Learned estimates of DFT results for materials that may not exist.

Compound; Space group; System; Method; Ionisation energy [eV]
bismuth zinc oxide Bi2ZnO4; C2/m, #12; (001) surface, from the bulk band edges; ML-HSE06; 6.16
barium lanthanum gallium oxide Ba6La2Ga4O15; Cc, #9; (010) surface, from the bulk band edges; ML-HSE06; 5.04
(010) aluminum telluride surface; Imm2, #44; from the bulk band edges; ML-HSE06; 5.60
CeNbO4; P-1; (110) surface, from the bulk band edges; ML-HSE06; 5.01
yttrium lutetium oxide YLuO3; Pnma, #62; (010) surface, from the bulk band edges; ML-r2SCAN; 4.64
GdSb3O9; P21/m; (001) surface, from the bulk band edges; ML-HSE06; 7.57
Gd5Y3O12; I212121; (110) surface, from the bulk band edges; ML-r2SCAN+rVV10; 5.02
(010) CrH16C8O2Cl2 surface; P-1, #2; from the bulk band edges; ML-HSE06; 4.33
(01-1) Ge2H16Sr4O18P2Nb2 surface; P-1, #2; from the bulk band edges; ML-HSE06; 7.05
ZnAu2O4; C2/m; (11-2) surface, from the bulk band edges; ML-r2SCAN; 6.78
(10-1) Tl4H16I9Br3N4 surface; P1, #1; from the bulk band edges; ML-r2SCAN; 5.81
calcium aluminum carbide CaAl2C2; P-3m1, #164; (01-11) surface, from the bulk band edges; ML-HSE06; 3.40
(1-12) V2P4S13 surface; P-1, #2; from the bulk band edges; ML-r2SCAN+rVV10; 5.99
copper scandium selenide CuSc5Se8; F-43m, #216; (100) surface, from the bulk band edges; ML-r2SCAN; 5.44
(010) C8H8CoN4O2Se2 surface; P21/c, #14; from the bulk band edges; ML-r2SCAN+rVV10; 5.10
(100) Y2BaSi2O7F2 surface; P-1, #2; from the bulk band edges; ML-r2SCAN; 6.70
(201) CuZn3Se9P2 surface; C2/m, #12; from the bulk band edges; ML-r2SCAN; 5.57
strontium platinum oxide SrPtO3; P63mc, #186; (11-20) surface, from the bulk band edges; ML-HSE06; 6.32
(001) Al26O40 surface; C2/m, #12; from the bulk band edges; ML-HSE06; 8.13
barium silver telluride BaAg2Te2; Pnma, #62; (101) surface, from the bulk band edges; ML-r2SCAN+rVV10; 4.45
tungsten molybdenum oxide W2MoO6; C2/m, #12; (31-2) surface, from the bulk band edges; ML-HSE06; 5.16
calcium hafnium oxide Ca2Hf3O8; C2/m, #12; (31-1) surface, from the bulk band edges; ML-HSE06; 7.65
barium magnesium bismuth fluoride BaMgBiF; P4/nmm, #129; (210) surface, from the bulk band edges; ML-HSE06; 3.82
Sr2Cd2Sb3; C2/m; (010) surface, from the bulk band edges; ML-HSE06; 3.72